Machine-learning estimates, not calculations

formula; symmetry; system; functional; remark; result
monoclinic hafnium oxide; P21/c, No. 14; P_Hf–La_Hf center; ML-estimated HSE06; shallow levels aren't counted; trap level Et − Ev (0/2-) 4.34 eV
β-gallium oxide; -; Nb_Ga–Ag_Ga center; estimated HSE06; shallow levels aren't counted; trap level Et − Ev (2+/+) 0.78 eV
4H-silicon carbide; -; Vac_C–Ga_C center; ML-estimated HSE06; shallow levels aren't counted; trap level Et − Ev (2+/+) 0.47 eV
rhombohedral lanthanum aluminate; -; Hf_Al–As_O center; surrogate HSE06; shallow levels aren't counted; trap level Et − Ev (6+/4+) 1.03 eV
gallium arsenide; -; C_As–Ba_Ga center; estimated HSE06; shallow levels aren't counted; trap level Et − Ev (-/2-) 0.78 eV
tetragonal hafnium silicate; I41/amd, No. 141; Si_Hf–Na_Hf center; estimated HSE06; shallow levels aren't counted; trap level Et − Ev (3-/4-) 6.2 eV
bixbyite indium oxide; -; P_O–As_O center; surrogate HSE06; shallow levels aren't counted; trap level Et − Ev (4+/2+) 1.61 eV
α-alumina; -; O_i–Zn_Al center; estimated HSE06; shallow levels aren't counted; acceptor ionization energy (0/-) 1.93 eV
silicon; -; S_Si–Ag_Si center; ML-estimated HSE06; shallow levels aren't counted; trap level Et − Ev (+/0) 0.41 eV
m-zirconia; -; Sc_Zr–Mo_Zr center; ML-predicted HSE06; shallow levels aren't counted; trap level Et − Ev (2+/+) 0.24 eV
β-silicon nitride; -; Na_i–Zr_Si center; ML-HSE06; shallow levels aren't counted; acceptor ionization energy (0/-) 4.15 eV
diamond (carbon); -; Ni_i–O_C center; ML-estimated HSE06; shallow levels aren't counted; acceptor ionization energy (0/-) 3.43 eV